Rough figures, taken from calculations and perturbed at random

crystal  space group  case  method  remark  result
4H-carborundum  P6$_3$mc  C vacancy defect complexed with H in an interstitial position  approximate DFT-HSE06  -  acceptor level (0/−1) above E$_v$ 2.39 eV
β-Si3N4  P63/m  Al on Si's site next to Ti on Si's site  approximate DFT-HSE06  -  acceptor level (0/−1) above E$_v$ 0.35 eV
AlAs (aluminium arsenide)  F-43m  migration of the N interstitial, zinc-blende, q = -1  approximate DFT-HSE06  -  E$_m$ (3D) 1.79 eV
cubic Sc2O3  Ia-3  F on O's site next to a vacancy of Sc  approximate DFT-HSE06  at or just beyond a band edge in HSE06  transition level (−2/−4) above E$_v$ 5.98 eV
hexagonal gallium mononitride  -  Be replacing Ga complexed with P replacing N  approximate DFT-HSE06  Be_Ga–P_N can rearrange into a lower defect  complex binding energy (isolated defects minus complex) for Fermi energy at the conduction band edge 0.42 eV
Ru (elemental ruthenium)  P6$_3$/mmc  Vac$_{Ru}$-mediated Sn$_{Ru}$ diffusion, hcp  approximate DFT-r2SCAN  -  energy barrier for migration in at least the [1 0 0] direction 2.65 eV
bixbyite diindium trioxide  -  F replacing O complexed with Hf replacing In  approximate DFT-HSE06  -  complex binding energy (isolated defects minus complex) for Fermi energy at mid-gap -0.34 eV
CaF$_2$ (calcium difluoride)  Fm-3m  migration of the Ti interstitial, fluorite-type, q = +2, unpaired electrons: 2  approximate DFT-HSE06  -  E$_m$ (3D) 3.03 eV
α-quartz silicon(IV) oxide  -  Sn replacing Si complexed with K in an interstitial position  approximate DFT-HSE06  the host may rearrange around Sn_Si–K_i(-1)  transition level (+1/−1) above E$_v$ 4.91 eV
MgO (magnesium monoxide)  Fm-3m  B replacing Mg complexed with Li replacing Mg  approximate DFT-HSE06  -  acceptor level (0/−1) below E$_c$ 0.13 eV
GaAs (gallium monoarsenide)  F-43m  migration of the Ni interstitial, zinc-blende, q = +1, unpaired electrons: 1  approximate DFT-r2SCAN  -  E$_m$ (3D) 0.34 eV
elemental silicon-I  -  Sb substitutional complexed with H in an interstitial position  approximate DFT-HSE06  -  complex binding energy (isolated defects minus complex) for (Sb$_{Si}$-H$_{i}$)[0] from Sb$_{Si}$[+1] + H$_{i}$[−1] 1.14 eV